Hf₄MgN₅ [#24] | ML-r2SCAN | reflectance at the dip: 10.8 %
NbPd₃Pt₄ [#139] | ML-r2SCAN | reflectance at the dip: 62.6 %
Ti3Zn12Si [P4/mmm] | ML-r2SCAN | reflectance at the dip: 44.8 %
Mg₅Rh₂ [#55] | ML-r2SCAN | reflectance at the dip: 46.2 %
BaMnSn5 [P4/mmm] | ML-r2SCAN | reflectance at the dip: 60.5 %
Pu5CuTe2Se2 [P4/nmm] | ML-r2SCAN+rVV10 | reflectance at the dip: 26.5 %
Al₂Cu₂NiPdTi₂ [#115] | ML-r2SCAN | reflectance at the dip: 39.4 %
LaNbSn₂Ta [#119] | ML-r2SCAN | reflectance at the dip: 46.6 %
Ta2Zn3Cu6RhN12 [P-1] | ML-r2SCAN | reflectance at the dip: 29.1 %
CuGe₂SiSr₂ [#69] | ML-r2SCAN | reflectance at the dip: 38.7 %
Rh₆Sc₅Zr [#71] | ML-r2SCAN | reflectance at the dip: 29.8 %
Al₄Ba₆Rh₄Sn₆Zn₃ [#62] | ML-r2SCAN | reflectance at the dip: 43.1 %
Pt₂Si₄Y₃ [#12] | ML-r2SCAN | reflectance at the dip: 34.3 %
AlInSc₃ [#221] | ML-r2SCAN | reflectance at the dip: 41.6 %
SrScAu [I4/mmm] | ML-r2SCAN+rVV10 | reflectance at the dip: 42.1 %
AuCa₂Pd [#225] | ML-r2SCAN | reflectance at the dip: 48.8 %
Cu₂Hf₂OY₂ [#139] | ML-r2SCAN | reflectance at the dip: 43.1 %
La3Pd2Ge2 [Immm] | ML-r2SCAN | reflectance at the dip: 38.8 %
YHf3ZrGa3Ni4Ru [C2/m] | ML-r2SCAN | reflectance at the dip: 45.5 %
ScAu4As2 [Pm] | ML-r2SCAN | reflectance at the dip: 50.7 %
BaNi₃P₇ [#160] | ML-r2SCAN | reflectance at the dip: 40.3 %
Ca2Ni4ZnSb3 [P-4m2] | ML-r2SCAN | reflectance at the dip: 31.3 %
AlCa₂InLa₂Sr₂ [#187] | ML-r2SCAN | reflectance at the dip: 48.8 %
MgZrNi8W7 [P6mm] | ML-r2SCAN | reflectance at the dip: 53.5 %